Output of a DFT surrogate (not calculations).

Formula; Symmetry; Theory; Energy distance to the next-lowest conduction band with the same spin orientation [eV]
monoclinic ReBr4 (rhenium tetrabromide); P2/c, No. 13; ML-r2SCAN+rVV10; 0.01
orthorhombic Fe5Co3W2S9O9; Pbca, No. 61; ML-r2SCAN+U; 0.01
monoclinic La3Cr2NiTeO12; C2, No. 5; ML-r2SCAN+U; 0.27
C13H14CuN4O2Te; P-1; ML-r2SCAN+rVV10; 0.48
tetragonal MnFe2Si6Sn3O18; P-421m, No. 113; ML-r2SCAN+U; 0.15
BaV8O16; P-1; ML-r2SCAN+U; 0.02
monoclinic Tl2PbNpCl8; P2/m, No. 10; ML-r2SCAN+rVV10; 0.03
H2BaMn(PO4)2; P-3m1; ML-r2SCAN+U; 0.48
monoclinic GdCrSeO6; C2, No. 5; ML-r2SCAN; 0.48
cubic LiGdRhBi; F-43m, No. 216; ML-r2SCAN; 0.45
monoclinic Na4Ca3Mn3CoO13; C2/m, No. 12; ML-r2SCAN+U; 0.18
monoclinic NpH3SrVO5; P2/m, No. 10; ML-r2SCAN+rVV10; 0.03
orthorhombic FrCe2Br7; Pnma, No. 62; ML-r2SCAN+U; 0.00
Rb4Cu3PdF12; P-4m2; ML-r2SCAN+U; 0.13
Cu2Ca7O9; P-1; ML-r2SCAN; 0.36
rhombohedral Mg2MnGeO6; R3, No. 146; ML-r2SCAN+U; 0.26
MnP3O9; C2221; ML-r2SCAN+U; 0.01
C14H8N6Co2; C2/c; ML-r2SCAN+rVV10; 0.01
rhombohedral Li2MnGe3O8; R-3m, No. 166; ML-r2SCAN+U; 1.99
tetragonal Cs2UOI5; I4mm, No. 107; ML-r2SCAN+U; 0.01
tetragonal KNaNiO2; I4/mmm, No. 139; ML-r2SCAN+U+rVV10; 0.04
monoclinic CaRuF6; C2/m, No. 12; ML-r2SCAN+rVV10; 0.01
PbCoHBP2O9; P-1; ML-r2SCAN+U; 0.10
trigonal CsVCa2O8; P-3m1, No. 164; ML-r2SCAN+U; 0.09
Eu(GeO3)F; C2; ML-r2SCAN; 0.03
orthorhombic RaMn2O3; Immm, No. 71; ML-r2SCAN+U; 1.35
tetragonal BaAc2MnS5; I4/mcm, No. 140; ML-r2SCAN+rVV10; 0.35
SrMnCa2F8; P2/m; ML-r2SCAN+U; 0.89
rhombohedral K2NaV3F12; R-3, No. 148; ML-r2SCAN+U; 0.01
trigonal Fe2UO6; P-31m, No. 162; ML-r2SCAN+U; 0.02
KNiCoF6; P42nm; ML-r2SCAN+U; 0.01
C26H28CoN4O12; P-1; ML-r2SCAN+rVV10; 0.15